Estimated by a model fitted to DFT

zinc-blende InP, Al on In's site next to Mg on In's site by ML-predicted HSE06 → binding energy associated with Al_In(0) + Mg_In(-1) → Al_In–Mg_In(-1) -0.01 eV
Si2N2O in Cmc21, nearest-neighbour pair of the Sn_Si substitutional defect and the Se-on-O substitution by ML-predicted HSE06 → binding energy (positive if they attract) (Fermi level at the valence band's top) 1.13 eV
wurtzite ZnO in P63mc, nearest-neighbor pair of S replacing an O atom and a Ca_Zn substitution by ML-estimated HSE06 → binding energy of the complex formed via Ca_Zn(0) + S_O(+2) → Ca_Zn–S_O(+2) 0.08 eV
monoclinic HfO2 in P21/c, C_i interstitial beside Ba substituting for Hf by ML-HSE06 → binding energy with the Fermi level at mid-gap 2.82 eV
InGaZnO4 in P2/m, Ti_Zn-V_O pair, an ordered alloy by estimated HSE06 → binding energy in the neutral charge state -0.23 eV
β-Si3N4, Na on Si's site next to Zn on Si's site by surrogate HSE06 → neutral-state association energy 1.49 eV
zinc-blende SiGe, Sn_Ge-O_i complex, an ordered alloy by ML-predicted HSE06 → fixed-charge binding energy for Sn_Ge(0) + O_i(0) → Sn_Ge–O_i(0) 0.02 eV
α-quartz SiO2, nearest-neighbor pair of Se on the O site and substitutional Cu on the Si sublattice by ML-predicted HSE06 → neutral binding energy 4.54 eV
cubic ZnS, one F atom in an interstitial position as a nearest neighbour of Nb at a site normally held by Zn by ML-estimated HSE06 → reaction energy gain for Nb_Zn(+1) + F_i(-1) → Nb_Zn–F_i(0) 0.77 eV
silicon, first-neighbour pair formed by one Co atom in an interstitial position and an extra Cu atom between lattice sites by surrogate HSE06 → binding energy in the neutral charge state 0.64 eV
Hf0.5Zr0.5O2 in hafnia's polar orthorhombic form, with Hf and Zr in alternate (001) planes, first-neighbour pair formed by Li at an interstitial site and Zr at an interstitial site by ML-HSE06 → energy lowering upon pairing, Li_i(+1) + Zr_i(+4) → Li_i–Zr_i(+5) -0.3 eV
wurtzite AlN in P63mc, interstitial Mn beside substitutional Ca on the Al sublattice by estimated HSE06 → Fermi-level-dependent binding energy at the conduction band's bottom 0.35 eV